a-Si0.587B0.412:H (20 at.% H, mass density 2.102 g cm⁻³)
functional: ML-r2SCAN+rVV10
remark: a learned potential made the glass
Young's modulus of elasticity: 108 GPa

amorphous Ca47Si45Al8 oxide
functional: ML-r2SCAN+rVV10
remark: a learned potential made the glass
Young's modulus of elasticity: 74 GPa

a-Si–Te–Se (19 at.% Si, 78 at.% Te and 3 at.% Se)
functional: ML-r2SCAN+rVV10
remark: a learned potential made the glass
Young's modulus of elasticity: 16.8 GPa

Co–Hf–Al–Ni metallic glass (66 at.% Co, 20 at.% Hf, 8 at.% Al and 6 at.% Ni)
functional: ML-DFT-r2SCAN
remark: a learned potential made the glass; the modulus is about 15% above a fully relaxed glass's
Young's modulus of elasticity: 141 GPa